Estimates, from a fitted model

Columns: ML-estimated ΔH_f [eV atom⁻¹]; ML-estimated thermal conductivity κ [W/(m K)]; ML-estimated melting point T_m [K]
Gd3O4 -3.8, 3.31, 2612
FeMg 0.06, 24.6, 1208
BaTaF7 -3.8, 1.58, 928
CdTe6Se13 -0.04, 0.78, 658
Ce3Sb4 -1.1, 1.17, 1737
Ce3SO8 (P42/nmc) -3.2, 3.33, 2012
Ga2Nd6Cs2S13 -2.0, 0.92, 1622
Sn3Ni -0.19, 31.0, 825
TiLi2S3 -1.5, 1.28, 1187
Gd4P3 -1.5, 2.71, 2113
Al3Si2S3Br29 -0.70, 0.66, 355
TlAg2Se2 -0.18, 4.02, 823
Rb6Ba9Fe2Se14 -1.8, 0.84, 1345
V0.96Mg0.04S1.043 -1.2, 5.9, 2022
Cu(BF4)2 -2.7, 2.37, 515
cubic Mg3Tm (Pm-3m) -0.09, 48.1, 1090
Fe2DyN2 -0.9, 9.2, 1848
CoLa2N3 -1.2, 3.61, 1781
Sr4Sb3F17 -3.3, 0.99, 931
K2GeBr6 -1.3, 0.61, 721
GaHBr4 -0.8, 0.98, 344
CoAsO4 -1.3, 7.2, 1136
Ti2CuBa2O7 -3.0, 2.15, 1843
Hg2CoF4 -1.7, 1.16, 752
AsAg2 0.04, 15.2, 945
Ba3GeCl2 -1.8, 0.86, 1351
Pr4Nd2Ti4O17 -3.6, 1.47, 2022
Zr2Sn -0.66, 15.3, 2208
KTaSe2O7 -1.8, 1.66, 1126
Nb6Yb -0.03, 18.9, 1949
H2Ge6O13 -1.8, 5.8, 1174
orthorhombic Mo2.2Pt0.8 (Immm) -0.14, 19.3, 2160